Machine-learning estimates, not calculations

ML-estimated r2SCAN+rVV10 predicts that TaN(10-11) (P-62m) grown on AlGaN2(100) [wurtzite (11-20)] (remark: this method failed a lab check: work of separation) has a W_sep of 2.43 J/m2.

ML-estimated r2SCAN+rVV10 predicts that Au(110) grown on La2O2Te(103) (remark: this method failed a lab check: work of separation) has a W_sep of 1.14 J/m2.

ML-estimated r2SCAN+rVV10 predicts that RbLuS2(10-11) grown on Sm2O2S(01-11) has a W_sep of 0.63 J/m2.

ML-estimated r2SCAN+rVV10 predicts that ZrIr3(111) grown on VN(100) has a W_sep of 2.88 J/m2.

ML-estimated r2SCAN+rVV10 gives Se(10-10) grown on LiI(100) a W_sep of 0.23 J/m2.

ML-estimated r2SCAN+rVV10 predicts that CoPt(100) grown on SrCN2(11-20) (remark: this method failed a lab check: work of separation) has a W_sep of 1.02 J/m2.

ML-estimated r2SCAN+rVV10 predicts that Ce(001) on Mo-terminated Mo3Si(001) (remark: this method has passed no lab check, and failed one on pairs that react) has a W_sep of 3.45 J/m2.

ML-estimated r2SCAN+rVV10 gives BaMoO3(111) grown on Ta5N6(0001) a W_sep of 2.79 J/m2.

ML-estimated r2SCAN+rVV10 gives LiCoO2(0001) grown on NaI(100) a W_sep of 0.35 J/m2.

ML-estimated r2SCAN+rVV10 gives Cu(001) on Nb2O5(100) (remark: this method failed a lab check: a work of adhesion's change between two substrates) a W_sep of 1.13 J/m2.

ML-estimated r2SCAN+rVV10 gives Pd2Si(10-10) grown on Cr(111) a W_sep of 3.78 J/m2.

ML-estimated r2SCAN+rVV10 gives Ti2GaC(0001) grown on Ti2O(0001) a W_sep of 4.71 J/m2.

ML-estimated r2SCAN+rVV10 gives Y(0001) on SrMoO4(001) (scheelite structure) (remark: this method failed a lab check: a work of adhesion's change between two substrates) a W_sep of 2.07 J/m2.

ML-estimated r2SCAN+rVV10 gives Lu(0001) grown on Sn(100) a W_sep of 2.64 J/m2.

ML-estimated r2SCAN+rVV10 gives TaO2(100) grown on TaRu(110) a W_sep of 2.3 J/m2.

ML-estimated r2SCAN+rVV10 gives Ni3Sn4(20-1) grown on RbSmO2(10-14) (remark: this method failed a lab check: work of separation) a W_sep of 0.88 J/m2.